Surrogate-model predictions

compound & functional & remark & result \\
\hline
Pd$_{4}$Se(110) (P$\bar{4}$2$_{1}$c)/CaHI(001) (P4/nmm) & ML-r2SCAN+rVV10 & this method failed a lab check: work of separation & separation work 0.71 J m-2 \\
P6/mmm NbAu2(11-20) on Pm-3m ThRh3(100) & ML-r2SCAN+rVV10 & - & separation work 4.41 J m-2 \\
BaH$_{2}$(001) (Pnma)/Li$_{2}$S(111) (Fm$\bar{3}$m) & ML-r2SCAN+rVV10 & - & separation work 0.83 J m-2 \\
GdNbO$_{4}$(010) (C2/c)/PbTi$_{3}$O$_{7}$(100) (P2$_{1}$/m) & ML-r2SCAN+rVV10 & - & separation work 0.41 J m-2 \\
P-6m2 LiPd(10-10) on Imma BaPbO3(001) & ML-r2SCAN+rVV10 & this method failed a lab check: work of separation & separation work 2.42 J m-2 \\
AlPO$_{4}$(10$\bar{1}$2) (berlinite structure) with a TiN(001) overlayer & ML-r2SCAN+rVV10 & this method failed a lab check: a work of adhesion's change between two substrates & ideal work of separation (W$_{sep}$) 0.69 J m-2 \\
CaO(100) (Fm$\bar{3}$m)/AlAsO$_{4}$(10$\bar{1}$2) (P3$_{1}$21) & ML-r2SCAN+rVV10 & - & separation work 1.63 J m-2 \\
Os(10$\bar{1}$0) (P6$_{3}$/mmc)/SrAgP(10$\bar{1}$0) (P6$_{3}$/mmc) & ML-r2SCAN+rVV10 & this method failed a lab check: work of separation & separation work 2.45 J m-2 \\
Pm-3m LuPd(110) on Pnma GdAlO3(001) & ML-r2SCAN+rVV10 & this method failed a lab check: work of separation & separation work 1.7 J m-2 \\
P63/mmc Nd(0001) on P213 FeSi(100) & ML-r2SCAN+rVV10 & this method failed a lab check: work of separation & separation work 3.41 J m-2 \\
PdTe(0001) (P6$_{3}$/mmc)/Fe(100) (Im$\bar{3}$m) & ML-r2SCAN+rVV10 & - & separation work 2.71 J m-2 \\
I4/mmm Y2BiO2(103) on P63/mmc AlTi4N3(0001) & ML-r2SCAN+rVV10 & - & separation work 2.67 J m-2 \\
Ta$_{4}$AlC$_{3}$(0001) (P6$_{3}$/mmc)/BaPd(010) (Cmcm) & ML-r2SCAN+rVV10 & - & separation work 1.53 J m-2 \\
HfO$_{2}$(111) (baddeleyite structure) with an Y(0001) overlayer & ML-r2SCAN+rVV10 & this method failed a lab check: a work of adhesion's change between two substrates & ideal work of separation (W$_{sep}$) 1.96 J m-2 \\
BN(100) (F$\bar{4}$3m)/VFeSb(100) (F$\bar{4}$3m) & ML-r2SCAN+rVV10 & - & separation work 2.24 J m-2 \\
Ac(100) (Fm$\bar{3}$m)/Ru(0001) (P6$_{3}$/mmc) & ML-r2SCAN+rVV10 & - & separation work 3.13 J m-2 \\
Cu(100) (Fm$\bar{3}$m)/K$_{2}$Pt(110) (Fm$\bar{3}$m) & ML-r2SCAN+rVV10 & this method failed a lab check: work of separation & separation work 1.49 J m-2 \\
Ir(100) (Fm$\bar{3}$m)/LaNbO$_{4}$(010) (C2/c) & ML-r2SCAN+rVV10 & this method failed a lab check: work of separation & separation work 1.13 J m-2 \\
Ni$_{3}$B(001) (Pnma)/Cu(100) (Fm$\bar{3}$m) & ML-r2SCAN+rVV10 & - & separation work 4.03 J m-2 \\
Pd(111) (Fm$\bar{3}$m)/SiS$_{2}$(100) (Ibam) & ML-r2SCAN+rVV10 & this method failed a lab check: work of separation & separation work 1.33 J m-2 \\
Pnnm CaBr2(110) on R-3 La4Ti3O12(0001) & ML-r2SCAN+rVV10 & - & separation work 0.32 J m-2 \\
YSi$_{2}$(11$\bar{2}$0) (P6/mmm)/WSi$_{2}$(110) (I4/mmm) & ML-r2SCAN+rVV10 & - & separation work 2.6 J m-2 \\
Pm-3n Nb3Pt(100) on Pnma Cr3C(011) & ML-r2SCAN+rVV10 & - & separation work 5.23 J m-2 \\
YSi$_{2}$(10$\bar{1}$0) (P6/mmm)/KCl(100) (Fm$\bar{3}$m) & ML-r2SCAN+rVV10 & this method failed a lab check: work of separation & separation work 0.23 J m-2 \\
LaCu$_{2}$(0001) (P6/mmm)/Pd$_{2}$Ge(11$\bar{2}$1) (P$\bar{6}$2m) & ML-r2SCAN+rVV10 & - & separation work 2.48 J m-2 \\
PtGe$_{2}$(110) (Pnnm)/TiN(100) (Fm$\bar{3}$m) & ML-r2SCAN+rVV10 & - & separation work 1.14 J m-2 \\
FeNi(100) (P4/mmm)/Ga$_{2}$Se$_{3}$(010) (Cc) & ML-r2SCAN+rVV10 & this method failed a lab check: work of separation & separation work 1.69 J m-2 \\
Hf$_{2}$Ge(112) (I4/mcm)/Co$_{2}$Si(001) (Pnma) & ML-r2SCAN+rVV10 & - & separation work 3.95 J m-2 \\
Cr(111) (Im$\bar{3}$m)/CuAl(001) (C2/m) & ML-r2SCAN+rVV10 & - & separation work 3.28 J m-2 \\
Mg(10$\bar{1}$1) (P6$_{3}$/mmc)/LaPb$_{3}$(100) (Pm$\bar{3}$m) & ML-r2SCAN+rVV10 & - & separation work 1.23 J m-2 \\
Cs$_{2}$O(0001) (R$\bar{3}$m)/Ba$_{2}$PbO$_{4}$(110) (I4/mmm) & ML-r2SCAN+rVV10 & - & separation work 0.49 J m-2 \\
MoO$_{2}$(100) (P4$_{2}$/mnm)/LuMg(110) (Pm$\bar{3}$m) & ML-r2SCAN+rVV10 & - & separation work 3.12 J m-2 \\